Approximate values: calculated results with some random noise added.

The E_bind (P_In^1+ + Se_P^1+ → (P_In-Se_P)^2+, energy cost of separating the pair) for a pair made of Se on the P site and a P antisite on the In site (SeP–PIn) in InP, according to approximate r²SCAN, is about 0.2 eV.
Result for a pair made of Sn on the Ga site and an As antisite on the Ga site (SnGa–AsGa) in GaAs, approximate HSE level, E_bind (As_Ga^2+ + Sn_Ga^1+ → (As_Ga-Sn_Ga)^3+, energy cost of separating the pair): about -0.6 eV.
Result for In on Si's site next to a vacancy of Si in diamond cubic Si (Fd-3m), approximate r²SCAN level, E_bind (In_Si^1- + V_Si^0 → (In_Si-V_Si)^1-, energy cost of separating the pair): 2.1 eV.
Approximate r²SCAN predicts the E_bind (Be_B^1- + Be_B^1- → (Be_B-Be_B)^2-, energy cost of separating the pair) for a pair made of Be on the B site and Be on the B site (BeB–BeB) in h-BN to be -1.1 eV.
Here the E_bind (Si_B^1+ + V_B^2- → (Si_B-V_B)^1-, energy cost of separating the pair) for a pair made of a B vacancy and Si on the B site (VB–SiB) in zinc-blende BN is given by approximate r²SCAN as 2.00 eV.
This section concerns a pair made of a Hf vacancy and F on the O site (VHf–FO) in ferroelectric orthorhombic HfO2 (remark: the host may rearrange around F_O–v_Hf(0); F_O–v_Hf can rearrange into a lower defect; the host may rearrange around v_Hf(-1); v_Hf can rearrange into a lower defect), whose E_bind (F_O^1+ + V_Hf^1- → (F_O-V_Hf)^0, energy cost of separating the pair) in approximate HSE is 1.07 eV.
The short answer is that the approximate HSE E_bind (B_Si^1- + S_Si^2+ → (B_Si-S_Si)^1+, energy cost of separating the pair) for a pair made of a S substitutional and a B substitutional (SSi–BSi) in Si is 0.8 eV.
Checked the approximate HSE E_bind (Zn_Si^1- + Ni_i^0 → (Zn_Si-Ni_i)^1-, energy cost of separating the pair) for a pair made of a Ni interstitial defect and a Zn substitutional (Ni_i–Zn_Si) in Si and got about 0.69 eV.
For the E_bind (P_Si^1+ + P_Si^1+ → (P_Si-P_Si)^2+, energy cost of separating the pair) for a pair made of P on the Si site and P on the Si site (PSi–PSi) in beta-Si3N4, the approximate HSE value is -1.00 eV.
Going by approximate PBE0, the E_bind (F_O^1+ + Si_Hf^2- → (F_O-Si_Hf)^1-, energy cost of separating the pair) for a pair made of a Si antisite on the Hf site and F on the O site (SiHf–FO) in HfSiO4 (I41/amd, tetragonal) should be about 1.59 eV.
For interstitial H next to interstitial H in ZrSiO4 (I41/amd), the E_bind (H_i^1+ + H_i^1+ → (H_i-H_i)^2+, energy cost of separating the pair) expected from approximate r²SCAN is about 0.15 eV.
For a pair made of a Ga antisite on the As site and a Ga antisite on the As site (GaAs–GaAs) in GaAs, the E_bind (Ga_As^1- + Ga_As^0 → (Ga_As-Ga_As)^1-, energy cost of separating the pair) expected from approximate r²SCAN is about 0.4 eV.
With exchange and correlation described by approximate HSE, the E_bind (La_Hf^1- + Si_Hf^0 → (La_Hf-Si_Hf)^1-, energy cost of separating the pair) for a pair made of Si on the Hf site and La on the Hf site (SiHf–LaHf) in HfZrO4 (Pc, monoclinic, ordered alloy structure) (remark: La_Hf–Si_Hf(-1) can rearrange into a lower defect) is about 0.4 eV.
As for a phosphorus–indium divacancy (VP–VIn) in InP (remark: v_In can rearrange into a lower defect), the E_bind (Fermi level at the conduction band minimum, energy cost of separating the pair) with approximate HSE comes out at 1.2 eV.
If approximate HSE is used for a pair made of an Al vacancy and Y on the Al site (VAl–YAl) in AlN (remark: Y_Al–v_Al can rearrange into a lower defect; v_Al can rearrange into a lower defect), the resulting E_bind (Y_Al^0 + V_Al^3- → (Y_Al-V_Al)^3-, energy cost of separating the pair) is about 0.61 eV.
Going by approximate r²SCAN, the E_bind (C_O^2- + H_i^1- → (C_O-H_i)^3-, energy cost of separating the pair) for a pair made of a H interstitial defect and C on the O site (H_i–C_O) in monoclinic HfO2 should be -0.38 eV.
Note on Sn on Ga's site next to a vacancy of As in zinc-blende GaAs (F-43m) (remark: Sn_Ga–v_As(-1) can rearrange into a lower defect; Sn_Ga–v_As can rearrange into a lower defect; v_As can rearrange into a lower defect): E_bind (Fermi level at the conduction band minimum, energy cost of separating the pair) with approximate HSE is about 1.1 eV.
Question: For a pair made of Si on the Sc site and Mg on the Sc site (SiSc–MgSc) in cubic Sc2O3, what is the E_bind (Mg_Sc^1- + Si_Sc^1- → (Mg_Sc-Si_Sc)^2-, energy cost of separating the pair) in approximate PBE0? Answer: about -0.17 eV.
